A machine-learned model estimated all of the following values to approximate the stated functional; they are not calculations or measurements. Some random noise has been added.

Going by ML-estimated r²SCAN, the segregation energy (final minus initial energy as the dopant leaves the semiconductor interior for the best interface site) for an interface between YSi and Ge(110) containing the B interstitial (remark: an idealized interface) should be about -2.10 eV.
We report the ML-estimated r²SCAN relaxed separation energy per unit area for an overlayer of Ag(111) on molybdenum disilicide-structured MoSi2(001) with B impurities at 9.8e14 cm⁻² at the buried interface (remark: not checked against measurements) as about 1.1 J m-2.
The ML-estimated r²SCAN result for the bulk-to-interface segregation energy of one Sn atom in place of a host Si atom sitting between the HfSi film and the SiGe(100) surface (remark: an idealized interface) is 0.0 eV.
The ML-estimated r²SCAN number for the dopant segregation energy (positive if the dopant prefers the semiconductor interior to every interface site) of the Hf interstitial at the SiGe(110) face beneath a layer of ZrSi2 (remark: an idealized interface) is -2.90 eV.
Method: ML-estimated r²SCAN; property: dopant segregation energy (positive if the dopant prefers the semiconductor interior to every interface site); structure: Zn on the Si sublattice at the plane of contact between Au5Sn and SiGe(110) (remark: an idealized interface); value: -0.51 eV.
Using ML-estimated r²SCAN+rVV10, we find that the relaxed work of separation (impurity left on the energetically preferred surface) for Cu(111) on Al2O3(11-20) (corundum type) with a sheet density of 3.7e14 O atoms per cm² trapped beneath the film (remark: this method failed a lab check: a work of adhesion's change between two substrates) is 2.05 J m-2.
Method: ML-estimated r²SCAN; property: segregation energy; structure: a-SiO1.22N0.52 on Si(100) with Be at a site normally held by Si at the interface (remark: an idealized interface; a learned potential made the glass); value: -1.2 eV.
In the case of a film of Bi(0001) on matlockite-structured BiOCl(001) with N at 5.0 atoms per nm² at the interface (remark: not checked against measurements), the impurity-modified work of separation from ML-estimated r²SCAN is 0.0 J m-2.
The ML-estimated HSE06 functional places the association energy (neutral defects, positive means attraction) for the (Br$_{\mathrm{Si}}$ + N$_{\mathrm{i}}$) complex in diamond cubic elemental silicon (#227) at 1.5 eV.
Going by ML-estimated r²SCAN, the relaxed interfacial work of separation for the Au(111)/SrO-ended cubic perovskite-structured SrTiO3(001) junction incorporating an amount of Al equivalent to 0.92 ML (remark: not checked against measurements) should be 1.0 J m-2.
With the ML-estimated HSE06 functional, the binding energy (positive if they attract) (between neutral defects) for a defect pair of silicon at the zinc position and boron at the zinc position in B4 ZnO works out to 0.6 eV.
Next is the vacancy-cobalt pair (Va$_{In}$–Co$_{i}$) in bixbyite In$_{2}$O$_{3}$ (Ia$\bar{3}$), where ML-estimated HSE06 puts the pair binding energy (energy released on pairing) for neutral defects at about 8.3 eV.
The trapping energy (energy released when the neutral cluster binds one more neutral interstitial) that ML-estimated HSE06 assigns to an extra W atom between lattice sites trapped by a monovacancy with three N substituted in its first shell in Ge is 4.2 eV.
Checked the ML-estimated HSE06 binding energy (positive if they attract) (between neutral defects) for Co on Si's site next to interstitial Zn in HfSiO4 (I41/amd) and got about 6.0 eV.
For the pair binding energy (neutral charge states, negative if unbound) of La on the W sublattice with an added Cu atom on top of the layer as its nearest neighbour in monolayer WSe2, ML-estimated HSE06 yields about 1.6 eV.
Within the ML-estimated r²SCAN approximation, the dopant segregation energy (best interface site relative to the semiconductor interior, negative if the interface is preferred) for N on a host lattice site at the plane of contact between Mo3Ga (relaxed from COD 4003990) and Si(111) (remark: an idealized interface) takes the value -2.45 eV.
Going by ML-estimated HSE06, the binding energy (positive if they attract) (between neutral defects) for Al_i–W_Ge in diamond-cubic Ge (Fd-3m, No. 227) should be 2.2 eV.
